ML-r2SCAN meta-GGA predicts that a dilute Si solute in Re (P63/mmc) has a solution energy relative to the elemental solute of 0.02 eV.
ML-HSE06 hybrid DFT gives Cs<sub>2</sub>RbUSe<sub>4</sub> (P2/m, #10) an estimated band gap of 1.70 eV.
ML-r2SCAN meta-GGA gives the (110) surface plane of CaYAlTiO<sub>6</sub> (P1, #1) a surface energy per unit area of 1.46 J m⁻².
ML-r2SCAN+rVV10 with HSE06 band edges gives VN(100) on FeP<sub>2</sub>(101) (remark: this method failed a lab check) a φ<sub>Bn</sub> of 0.72 eV.
ML-r2SCAN+rVV10 with HSE06 band edges gives a film of Ba<sub>2</sub>NF(01-12) on CuGaSe<sub>2</sub>(101) a valence-band offset (film minus the substrate) of 0.62 eV.
ML-r2SCAN with HSE06's shift predicts that amorphous Zr60Al40 oxynitride with 50% N (remark: a learned potential made the glass; this method failed a lab check) has an estimated Tauc gap of 3.30 eV.
ML-r2SCAN meta-GGA predicts that a Ta<sub>5</sub>As<sub>4</sub> contact on Ge(001) has a γ<sub>int</sub> of 1.15 J m⁻².
ML-r2SCAN+rVV10 gives Sr<sub>2</sub>Ge(001) on top of La<sub>2</sub>Zr<sub>2</sub>O<sub>7</sub>(110) (remark: this method failed a lab check) a work of separation W<sub>sep</sub> of 0.86 J m⁻².